- P-6m2 WC(10-10) on Pnma Ca2Si(001): ML-r2SCAN+rVV10 (remark: this method failed a lab check) work of separation 2.25 J/m²
- rhombohedral La₃Te₉B₃₆N (space group #160): ML-DFT-r2SCAN static permittivity 10.6
- interface of In₀.₀₆₂₅Ga₀.₉₃₇₅As₀.₁₈₇₅P₀.₈₁₂₅ with In₀.₁₈₇₅Al₀.₂₅Ga₀.₅₆₂₅P on GaAs₀.₈₇₅P₀.₁₂₅(001): ML-HSE06+SOC (remark: this method failed a lab check) hole barrier from the first layer into the second 0.26 eV
- GaAs channel with an amorphous MgO₀.₆₁N₀.₂₆ dielectric: ML-r2SCAN with hybrid band edges (remark: a learned potential made the glass; this method failed a lab check) electron barrier 0.57 eV
- cubic Sn₃N₄ (1 1 1) (space group #227): ML-r2SCAN+rVV10 surface energy 2.34 J/m²
- monoclinic HgGe₃AsTe₅ (space group #8), neutral Te vacancy, under tellurium-rich conditions: ML-r2SCAN+rVV10 defect formation energy 0.76 eV
- tetragonal ErRu₂Si₂ (0 0 1) (space group #139): ML-RPBE adsorption energy of N by RPBE -0.22 eV
- a-Ba₃₄.₅Hf₁₀.₃O₅₅.₂: ML-r2SCAN+rVV10 (remark: a learned potential made the glass) formation energy -3.18 eV/atom
- interface of β-Al₀.₂₅In₀.₂₅Ga₁.₅O₃ with β-Al₀.₇₅In₀.₅Ga₀.₇₅O₃ on β-Al₁.₂₅In₀.₅Ga₀.₂₅O₃(2̄01): an ML model of a dielectric-dependent hybrid+SOC (remark: this method failed a lab check) hole barrier from the first layer into the second -0.16 eV
- crystalline Ti3HfN4 on amorphous Al2O3: ML-DFT-r2SCAN (remark: a learned potential made the glass; this method failed a lab check) effective work function 3.27 eV
- orthorhombic Mg₃Co₁₂Si₆P (1 1 0) (space group #67): ML-DFT-r2SCAN surface energy 2.03 J/m²
- orthorhombic CdB₂O₄ (space group #60), Be at the B position: ML-r2SCAN with HSE06 band edges (remark: further charges may be stable) transition level above valence band (0/-1) 1.55 eV
- CaFeSi2 (space group P21/m): ML-r2SCAN, quasi-harmonic to first order mean linear thermal expansion at 300 K by r2SCAN 11.9 10⁻⁶/K
- La2CoFeO6 (space group P21/c): ML-r2SCAN+U (remark: without LO-TO splitting) top optical phonon 661 cm⁻¹
- trigonal Mg₃V₆Ni₄O₁₈ (space group #156): ML-r2SCAN+U energy of formation -2.28 eV per atom
- AgTiVO5 (space group I4/mmm): ML-r2SCAN+U and HSE06 electronic permittivity 4.85
- Ca3Y2Cu2PtO10 (space group C2/m): ML-DFT-r2SCAN mean linear thermal expansion at 300 K 10.3 ppm/K
- cubic ZrTiZn₄O₈ (space group #215), at 300 kelvin: ML-DFT-r2SCAN isotopically pure lattice thermal conductivity 8.1 W/(m K)
- CdTe (space group P-3m1), (10-11) surface: ML-RPBE adsorption energy of O by RPBE 2.04 eV
- K3TlTh2Se6 (space group C2/m): ML-r2SCAN+rVV10 shear modulus 18.4 GPa
- tetragonal NbMo₃N (space group #129), neutral N vacancy, under nitrogen-rich conditions: ML-DFT-r2SCAN defect formation energy 2.55 eV
- monoclinic Ba₂MgZr₃O₉ (space group #9): ML-r2SCAN+rVV10 mean electron mass 1.08 electron masses
- monoclinic Mg₂₄CrV₅O₃₀ (1 3 1) (space group #12): ML-r2SCAN+U ionization potential 2.47 eV
- interface of In₀.₁₂₅Al₀.₈₇₅As₀.₅Sb₀.₅ with MgS₁₋ₓSeₓ (x = 0.0625) on ZnSe(001): ML-HSE06+SOC (remark: this method failed a lab check) electron barrier from the first layer into the second 0.28 eV